Estimated by a model fitted to DFT

formula & functional & remark & ideal work of separation (W_sep) [J/m2] \\
\hline
tetragonal titanium diantimonide (112)/hexagonal titanium (0001) & ML-estimated r2SCAN+rVV10 & - & 3.06 \\
β′-TaRu (101)/hcp lutetium (0001) & ML-estimated r2SCAN+rVV10 & - & 3.79 \\
rutile ruthenium dioxide (101)/α-Mg3Sb2 (01-11) & ML-estimated r2SCAN+rVV10 & this method failed a lab check: work of separation & 1.89 \\
tetragonal copper indium diselenide (110)/orthorhombic Si2CN4 (100) & ML-estimated r2SCAN+rVV10 & - & 0.57 \\
tetragonal zirconium dihydride (112)/trigonal Co2AlSi2 (0001) & ML-estimated r2SCAN+rVV10 & - & 2.66 \\
hexagonal zirconium (10-10)/C15 MgCu2 (100) & ML-estimated r2SCAN+rVV10 & - & 3.36 \\
C15 YPt2 (111)/tetragonal InPS4 (100) & ML-estimated r2SCAN+rVV10 & this method failed a lab check: work of separation & 2.61 \\
Fd-3m HfW2(111) on Cmcm CaAg(010) & ML-estimated r2SCAN+rVV10 & - & 2.56 \\